Estimated by a model fitted to DFT

Crystal & Theory & Remark & Work of separation per unit area [J m⁻²] \\
\hline
V$_{3}$B$_{4}$(001) deposited on PdAs$_{2}$(100) & estimated r²SCAN+rVV10 & - & 3.2 \\
R-3 Mo3Te4(10-11) on P4/mmm K2PtCl4(201) & estimated r²SCAN+rVV10 & this method failed a lab check: work of separation & 0.3 \\
R-3m AgScO2(0001) on Cmc21 Mg2PN3(100) & estimated r²SCAN+rVV10 & - & 1.7 \\
R-3m Bi2Se3(0001) on P-3m1 BaMg2Bi2(0001) & estimated r²SCAN+rVV10 & - & 0.4 \\
P63/mmc Pt2B(0001) on Cmcm V2B3(010) & estimated r²SCAN+rVV10 & - & 4.5 \\
ZrSi(001) deposited on YTaO$_{4}$(010) & estimated r²SCAN+rVV10 & this method failed a lab check: work of separation & 1.4 \\
Ti$_{3}$O(10$\bar{1}$0) deposited on Co$_{2}$MnGe(111) & estimated r²SCAN+rVV10 & - & 4.5 \\
Ir(100) deposited on LiPd(10$\bar{1}$1) & estimated r²SCAN+rVV10 & - & 3.8 \\
CaZn$_{2}$As$_{2}$(0001) deposited on tetragonal ZrO$_{2}$(101) & estimated r²SCAN+rVV10 & - & 0.8 \\
Im-3m Nb(110) on P63/mmc Ti3Al(20-21) & estimated r²SCAN+rVV10 & - & 4 \\
NbPd$_{3}$(101) deposited on Nb$_{3}$B$_{2}$(100) & estimated r²SCAN+rVV10 & - & 5.3 \\
P-3m1 Li2CeP2(0001) on F-43m CdS(111)A & estimated r²SCAN+rVV10 & - & 1 \\
Fm-3m Rh(110) on Cmc21 Ag2GeS3(100) & estimated r²SCAN+rVV10 & this method failed a lab check: work of separation & 2 \\
cubic PbTiO$_{3}$(100) deposited on NaI(100) & estimated r²SCAN+rVV10 & - & 0.5 \\
Ta(110) deposited on Ca$_{4}$As$_{2}$O(001) & estimated r²SCAN+rVV10 & this method failed a lab check: work of separation & 1.4 \\
P6/mmm ThNi2(10-10) on P63/mmc LaSeF(10-12) & estimated r²SCAN+rVV10 & this method failed a lab check: work of separation & 1.9 \\